Estimated by a model fitted to DFT

formula  functional  remark  interfacial work of separation [J/m^2]
Fd-3m HfMo2(111) on I41/amd TaBO4(110)  surrogate r2SCAN+rVV10  this method failed a lab check: work of separation  3.11
RbHgF$_{3}$(110)/KNdTe$_{2}$(10$\bar{1}$4)  surrogate r2SCAN+rVV10  -  1.12
Fm-3m Ni(111) on P-6m2 GaSe(0001)  surrogate r2SCAN+rVV10  this method failed a lab check: work of separation  0.93
ScAs(100)/ZnAl$_{2}$Se$_{4}$(001)  surrogate r2SCAN+rVV10  this method failed a lab check: work of separation  1.17
Th(110)/TbMg(110)  surrogate r2SCAN+rVV10  -  1.64
film of Pt$_{3}$Sn(111) on SiO$_{2}$(100) (rutile structure)  surrogate r2SCAN+rVV10  this method failed a lab check: a work of adhesion's change between two substrates  0.43
Fm-3m Pb(110) on P-3m1 SiTe2(10-10)  surrogate r2SCAN+rVV10  -  0.45
P4/mcc NbTe4(100) on Fm-3m LaSe(100)  surrogate r2SCAN+rVV10  -  1.23
Pm-3m TmIn3(100) on Fm-3m TaC(100)  surrogate r2SCAN+rVV10  -  2.21
Fddd Sc2Se3(001) on F-43m SiGe(110)  surrogate r2SCAN+rVV10  -  1.34
NiTe$_{2}$(0001)/Ti$_{2}$GaN(0001)  surrogate r2SCAN+rVV10  -  2.96
Cmcm NiB(110) on I41/a CaMoO4(101)  surrogate r2SCAN+rVV10  this method failed a lab check: work of separation  0.88
ZnAl$_{2}$Te$_{4}$(100)/BaZrN$_{2}$(001)  surrogate r2SCAN+rVV10  -  0.46
IrGe$_{4}$(10$\bar{1}$1)/HfS$_{2}$(0001)  surrogate r2SCAN+rVV10  this method failed a lab check: work of separation  0.42
YNi$_{2}$(111)/Co$_{2}$MnSi(111)  surrogate r2SCAN+rVV10  -  3.77
SrAg$_{5}$(10$\bar{1}$0)/ScSb(100)  surrogate r2SCAN+rVV10  -  1.24
HfTe$_{2}$(0001)/Nb$_{2}$Se$_{3}$(10$\bar{1}$)  surrogate r2SCAN+rVV10  -  0.33
Pm-3m HoTl(110) on P2/c GdTaO4(001)  surrogate r2SCAN+rVV10  this method failed a lab check: work of separation  1.59
I4/mmm In(101) on P63/mmc Os(0001)  surrogate r2SCAN+rVV10  -  3
R3m ZrCl2(0001) on Fddd Ag2SO4(001)  surrogate r2SCAN+rVV10  -  0.42
film of Zr(0001) on LaInO$_{3}$(010) (orthorhombic perovskite type)  surrogate r2SCAN+rVV10  this method failed a lab check: a work of adhesion's change between two substrates  4.11
HfMo$_{2}$(111)/WN(0001)  surrogate r2SCAN+rVV10  -  6.46
film of Cu(111) on Y$_{2}$SiO$_{5}$($\bar{1}$11) (X2 oxyorthosilicate type)  surrogate r2SCAN+rVV10  this method failed a lab check: a work of adhesion's change between two substrates  1.16
Cmc21 Ag5SbS4(010) on Fm-3m KH(110)  surrogate r2SCAN+rVV10  -  0.65
ZrIr$_{3}$(111)/K$_{3}$Bi(0001)  surrogate r2SCAN+rVV10  this method failed a lab check: work of separation  1.35
Zr$_{5}$Si$_{3}$(10$\bar{1}$1)/RbN$_{3}$(100)  surrogate r2SCAN+rVV10  this method failed a lab check: work of separation  0.98
LuPd(110)/FeP$_{2}$(001)  surrogate r2SCAN+rVV10  this method failed a lab check: work of separation  3.32
WN(0001)/CuSbS$_{2}$(001)  surrogate r2SCAN+rVV10  this method failed a lab check: work of separation  2.87
Pm-3m BaMoO3(100) on R-3m Pt3Te4(0001)  surrogate r2SCAN+rVV10  -  0.98
W$_{5}$Si$_{3}$(110)/Cu$_{3}$NbSe$_{4}$(110)  surrogate r2SCAN+rVV10  this method failed a lab check: work of separation  1.9
I4/mmm WSi2(001) on Fm-3m Ir(100)  surrogate r2SCAN+rVV10  -  5.47
film of Pt(111) on SiO$_{2}$(100) (rutile structure)  surrogate r2SCAN+rVV10  this method failed a lab check: a work of adhesion's change between two substrates  0.4